Values estimated by a neural network.

We ran ML-r2SCAN with HSE06 band edges on Ga vacancy in GaAlAs2 (space group P-4m2) (in the growth that favours it most) (remark: further charges may be stable) and found that its formation energy with Fermi level in mid gap is 2.6 eV. We ran ML-r2SCAN+U on NiZr2O5 (space group Cc) and found that its predicted band gap is 3.6 eV. We ran ML-r2SCAN+D3 on non-crystalline Ge18Sb17Te14S51 (remark: a learned potential made the glass) and found that its formation energy is -0.2 eV/atom. When a (100) slab of Hf2TaIr (space group Fm-3m) is calculated with ML-r2SCAN, the work function is 3.8 eV. We ran ML-r2SCAN+rVV10 on Al5Te4S (space group I4/m) and found that its plasma frequency is 3.8 eV. We ran ML-r2SCAN+U on CaAl2GeO6 (space group P-1) and found that its bulk modulus is 132 GPa. When non-crystalline 48.4In2O3·15.6Al2O3·21.3SnO2·14.8ZnO is calculated with ML-r2SCAN (remark: a learned potential made the glass), the static dielectric constant is 15. When PtAu on amorphous HfSiO4 is calculated with ML-r2SCAN (remark: a learned potential made the glass), the unrelaxed work of separation is 0.4 J/m². When the Ba0.5Pb0.5Ti0.75Ge0.25O3–AgSbO3 heterointerface, coherently strained to (001)-oriented CaTiO3 is calculated with an ML model of a dielectric-dependent hybrid + SOC (remark: this method failed a lab check), the hole barrier from the first layer into the second is 0.4 eV. When a (101) slab of ZnP2 (space group P-4) (from the bulk band edges) is calculated with ML-r2SCAN+rVV10, the ionization potential is 5.3 eV. When a (213) slab of Er5GeB2 (space group I4/mcm) is calculated with ML-r2SCAN, the adsorption energy of Cl by r2SCAN is -3.5 eV. When non-crystalline B0.31Si0.28La0.22Al0.19O0.998N0.428 is calculated with ML-r2SCAN+rVV10 (remark: a learned potential made the glass), the Young's modulus is 90 GPa.